Estimates, from a fitted model

# ML-estimated Hill shear modulus [GPa]; ML-estimated bulk modulus [GPa]
Nd6Ti7Cu2O25 | 71, 160
CdSb2 | 15.9, 34
Na4Cl2O | 18.0, 30
CaSiS3 | 21.4, 42
Fe2N7 | 37.3, 55
Mg3Fe2(SiS4)3 | 26.1, 56
CaFe0.3Al0.7SeO | 31.1, 67
Hf2N2O | 96, 210
HfMoV | 51, 170
CsZn0.2Mg0.8Sb | 12.7, 20
Zn2BN2Cl | 35.5, 80
EuFe2As1.72P0.28 | 38.9, 48
O4Zr3 | 95, 190
Cr2BC | 182, 270
GdZnP2 | 46.6, 78
Cu6In5 | 35.1, 90
MnO3 [Pm-3m] | 55, 90
SrErGa | 22.6, 38
SiMn2H2S5 | 17.4, 37
Re2Pb | 57, 170
TiCoSb0.9Si0.1 | 78, 140
In(SbF6)F2 [P2_1/m] | 21.8, 29
NbAgP2O8 | 33.2, 51
FeMg2O2(AsO4) | 65, 130
CoPdF6 [R-3] | 27.1, 31
DyS2 | 48.0, 90
Mn2NiPPt11 | 78, 240
H8CdSi2S3 | 6.4, 11
Fe3Ni20P6 | 68, 200
YV6As6 | 78, 130
Cu2SiO4 | 54, 100
EuSn2 | 25.3, 45